Neural-network predictions for possibly hypothetical materials

IrSbSe in P2₁3, no. 198, arsenic-for-selenium substitution (As_Se) by ML-r2SCAN with HSE06 band edges (remark: further charges may be stable) -> (+/0) CTL below the CBM 1.68 eV
KAgAs2Se6 in P-31c by ML-r2SCAN + SOC -> α (VB spin splitting) 0.0000 eV Å
LiV6Cu7 in C2/m by ML-r2SCAN -> average interband ε₂ between 800 and 2500 nm 43.0
Ge₄Se₇S₇ in Pmm2, no. 25 by ML-r2SCAN+rVV10 -> Young's modulus (Y) 19.5 GPa
Nb₂Ca₆SeN in Fm3̄m, no. 225 by ML-r2SCAN -> longitudinal sound velocity 5.15 km/s
GaCsSb₄ in P312, no. 149 by ML-r2SCAN+rVV10 -> effective hole mass for density of states calculations 1.05 m_e
Hf9ZnSiH16N2O10 in P-1 by ML-r2SCAN+rVV10 shifted to the HSE06 gap -> Δn at 589 nm 0.087
(010)-oriented NbAsO₄ surface in P2₁/c, no. 14, from the bulk band edges by ML-r2SCAN -> E_vac − E_CBM 4.36 eV
Cu₁₄FeIn₇Ca₁₄Ge₂₁ in Pmm2, no. 25 by ML-r2SCAN -> average interband ε₂ between 800 and 2500 nm 27.4
CaSiN₂ in Pna2₁, no. 33 by ML-r2SCAN -> F_vib(600 K) 2 meV/atom
Ti₃Zr₂H₅Br₅N₅ in R3m, no. 160 by ML-r2SCAN+rVV10 -> energy separation between the two lowest conduction bands 0.11 eV
Ag₃Mg₃K₃GeS₇ in P4/n, no. 85 by ML-r2SCAN+rVV10 shifted to the HSE06 gap -> direct absorption edge (α = 1 μm⁻¹) 3.00 eV
Hf3Ru4 in Pmmm by ML-r2SCAN -> dielectric loss factor ε″ at 633 nm wavelength 21.5
PtPb₄/InAlP₂(001) Schottky contact by ML-r2SCAN with HSE06 band edges (remark: this method failed a lab check) -> ΦBp 0.96 eV
Y₃Rh₇ in C2/m, no. 12 by ML-r2SCAN -> reflectance at 450 nm 56.5 %
C₉H₁₀HoNO₉ in P1̄, no. 2 by ML-r2SCAN + SOC -> valence-band spin splitting Δv 0.00 meV